At the ML-DFT (r2SCAN) level, a (100) slab of cubic ZrB$_{12}$ (#225) shows a surface energy of 2.58 J/m². At the ML-DFT (r2SCAN) level, the (110) surface of Mg2Rh3B2 (Cmmm) shows a surface energy of 1.81 J/m². According to ML-DFT (r2SCAN), the (100) surface of Mg4GeSbBr (I-4) has a surface energy of 0.50 J/m². According to ML-DFT (r2SCAN), a (110) slab of cubic Na$_{4}$Ga$_{3}$Ti$_{3}$O$_{12}$Cl (#218) has a surface energy of 0.91 J/m².